Learned estimates of DFT results for real and hypothetical materials.

According to ML-HSE06, MgBeTeSe (Pm-3n, #223) has a predicted bandgap of 3.1 eV. According to ML-r²SCAN+D3, non-crystalline Ge28Ga12Se32Te28 (remark: a learned potential made the glass) has a predicted Eg excluding tail states of 1.3 eV. According to ML-r²SCAN with HSE06 band edges, the point defect C(O) in BaTeO3 (P21/m, #11) (remark: further charges may be stable) has a (0/-1) CTL above the VBM of 3.0 eV. According to ML-r²SCAN+rVV10, Ta2Pd3S8 (Pbam, #55) has an average LTC at 300 K excluding isotope scattering, from r2SCAN Boltzmann transport calculations of 16 W/mK. According to ML-r²SCAN+rVV10, Ga(010) on OsB2(210) (ruthenium diboride structure) (remark: this method failed a lab check) has an interfacial cleavage energy of 2.5 J m-2. At the ML-r²SCAN+U level, BLa3O6 (R3, #146) (remark: without LO-TO splitting) shows a highest Γ-point phonon frequency of 926 cm⁻¹. According to ML-r2SCAN, Ca dissolved in Co (hcp) at 600 K has a GB segregation free energy of -1.4 eV. At the ML-r²SCAN+U level, CaCoGaO4 (P21, #4) shows an electron effective mass of 7 m₀.